Estimates from a network trained on simulations for real and hypothetical materials (not first-principles results):

ML-r2SCAN+D3 run on melt-quenched amorphous Ge₃₈Se₄₇S₁₅ (at.%) (remark: a learned potential made the glass) finished: energy of formation = -0.20 eV atom⁻¹
ML-r2SCAN meta-GGA run on Sc₃C₂Se [Immm] finished: bulk resistivity at room temperature = 28.6 uOhm cm
ML-r2SCAN+rVV10 run on tetragonal PdHg(101) deposited on zircon-type hafnium silicate (101) (remark: this method failed a lab check) finished: work of separation W_sep = 0.96 J m-2
ML-r2SCAN meta-GGA run on Li4P2S6 [P-3m1] finished: bulk modulus B = 36.1 GPa
ML-RPBE run on La₂Au₁₇ [R3̄m], (101̄4) surface plane finished: Ead of H using RPBE = 0.02 eV
an ML model of a dielectric-dependent hybrid + spin-orbit coupling run on AgTa0.25Sb0.75O3/CaHfO3 on GdScO3(001) (remark: this method failed a lab check) finished: valence band offset (AgTa₀.₂₅Sb₀.₇₅O₃ relative to CaHfO₃) = 0.79 eV
ML-HSE06 hybrid DFT run on Ba₂BiInSe₅ [Cmc2₁], manganese replacing indium (Mn_In) (remark: further charges may be stable) finished: (1-/0) thermodynamic transition level above the valence band edge = 0.21 eV
ML-r2SCAN meta-GGA run on MgZr₃C₂ [P6₃/mmc], (101̄1) surface plane finished: γ_surf = 1.76 J m-2
ML-r2SCAN meta-GGA run on AgInGa [F-43m] finished: bulk modulus B = 64 GPa
ML-r2SCAN meta-GGA run on S in Ni at 700 K finished: free energy change per solute atom on segregation from the bulk to grain boundaries = -1.22 eV
ML-r2SCAN+rVV10 with HSE06 band edges run on cubic barium zirconate (100) with a cubic NiMnSb(110) overlayer, lattice match 2 (remark: this method failed a lab check) finished: n-type Schottky barrier = 1.48 eV
ML-r2SCAN+rVV10 run on tetragonal BaNb₄O₆(001) deposited on hexagonal chromium aluminum carbide (0001) (remark: this method failed a lab check) finished: work of separation W_sep = 2.41 J m-2